The numbers that follow are not calculations or measurements: all are machine-learned estimates of what the specified method would give. Some random noise has been added.

ML-r2SCAN puts the segregation energy (energy change on moving the dopant from inside the semiconductor to its most stable interface site) for a single F interstitial at the interface of Si(001) with an overlayer of BaGe (remark: an idealized interface) at -3.3 eV.
ML-r2SCAN puts the minimum segregation energy (interface minus semiconductor interior, at the most favourable site) for interstitial Cr at the interface that SiGe(001) forms with HfGe (remark: an idealized interface) at -2.0 eV.
For an interface between Ir (fcc) and Si(001) containing one Ge atom in place of a host Si atom (remark: an idealized interface), the interface segregation energy (lowest-energy interface site minus semiconductor bulk site) at the ML-r2SCAN level of theory is -0.3 eV.
Question: For P occupying one Si site sitting between the amorphous Y0.8Al0.2O1.5 film and the Si(001) surface (remark: an idealized interface; a learned potential made the glass), what is the interfacial segregation energy in ML-r2SCAN? Answer: -0.1 eV.
Checked the ML-r2SCAN interfacial dopant segregation energy for Ga at a site normally held by Si located at the Si(111)/RhGa boundary (remark: an idealized interface) and got about -0.9 eV.
According to ML-r2SCAN, the minimum segregation energy (interface minus semiconductor interior, at the most favourable site) for C on a host lattice site at the buried interface of amorphous Ga0.9Al0.1O1.5-covered Si(001) (remark: an idealized interface; a learned potential made the glass) equals -0.7 eV.
The ML-r2SCAN prediction for the interfacial segregation energy (energy at the preferred interface site, taking the semiconductor interior as zero) of the HfC (rock salt)/Ge(111) interface with Mg substituting for Ge (remark: an idealized interface) is about -1.8 eV.
For a system consisting of an interface between NiGe and Si(110) containing one S atom in place of a host Si atom (remark: an idealized interface), the ML-r2SCAN bulk-to-interface segregation energy is -1.9 eV.
The ML-r2SCAN number for the interfacial segregation energy of the S-on-Ge substitution in the interfacial region of Bi/Ge(111) (remark: an idealized interface) is -1.4 eV.
When interstitial Cu sitting between the amorphous Hf0.7Al0.3O1.59N0.18 film and the SiGe(001) surface (remark: an idealized interface; a learned potential made the glass) is treated with ML-r2SCAN, the interface segregation energy (referenced to the dopant inside the semiconductor, negative if the best interface site attracts it) is -0.77 eV.
In the ML-r2SCAN description of Sb on the Ge sublattice at the interface between TaSi2 and Ge(111) (remark: an idealized interface), the best-site segregation energy (interface minus semiconductor interior) is -1.1 eV.
For a system consisting of the Al-on-Si substitution at the junction of TiIr (relaxed from COD 1523519) and Si(110) (remark: an idealized interface), the ML-r2SCAN best-site segregation energy is -1.8 eV.
Evaluating the solute segregation energy (energy with the dopant at its preferred interface site less that with it in the semiconductor) for the amorphous In0.9P0.1O1.6/Si(001) heterointerface hosting Ga on the Si sublattice (remark: an idealized interface; a learned potential made the glass) with ML-r2SCAN gives 0.3 eV.
